Nb15Cu4Ga (P4/mmm, no. 123) by ML-r²SCAN → elastic shear modulus 45.4 GPa
BaAc4NiS4 (Cmcm, no. 63), (130) surface plane by ML-r²SCAN → surface energy 0.54 J/m²
Zn2F5 (P-1, no. 2) by ML-HSE → estimated bandgap 1.93 eV
Li6LaAs3 (Immm, no. 71), (132) surface plane by ML-r²SCAN → surface energy 0.65 J/m²
KHf8C2N8 (P2/m, no. 10) by ML-r²SCAN → elastic shear modulus 82 GPa
antimony trisulfide (R-3m, no. 166), (10-11) surface plane by ML-r²SCAN+rVV10 → IP 5.37 eV
cubic CdS(111)A/cubic ZrO2(111) by ML-r²SCAN+rVV10 with HSE06 band edges → valence band discontinuity ΔEv (positive if higher in the film) 1.98 eV
Na(110) bonded to V-terminated V2AlC(0001) by ML-r²SCAN+rVV10 (remark: this method failed a lab check) → work of separation W_sep 1.45 J/m²
Tb3WSi5 (Fdd2, no. 43) by ML-r²SCAN → formation enthalpy -0.65 eV per atom
AlN(0001) with a PdPb2 overlayer by ML-r²SCAN with HSE06 band edges (remark: this method failed a lab check) → barrier height ΦBn 2.30 eV
monolayer InSe on Ir(111) by ML-r²SCAN+rVV10 → unrelaxed W_sep 0.91 J/m²
glassy SiO2–TiO2 (58 mol% SiO2, 42 mol% TiO2) by an ML model of a learned potential → density 2.77 g/cm^3
Sn (Cmce), (100) surface by an ML model of the study of adsorption in HSE06+D4 (starting from r²SCAN's structures) → energy of adsorption of oxygen from D4-corrected HSE06 0.87 eV
La(001) bonded to NaF(001) by ML-r²SCAN+rVV10 (remark: this method failed a lab check) → work of separation W_sep 0.42 J/m²
BaNi10P6 (Cmce), Ba and P on each other's sites, charge: 0 by ML-r²SCAN → total energy change on exchanging the positions of two nearby atoms 5.79 eV
Ta2O5(110)/AlN(11-20) by ML-r²SCAN+rVV10 (remark: this method failed a lab check) → work of separation W_sep 1.76 J/m²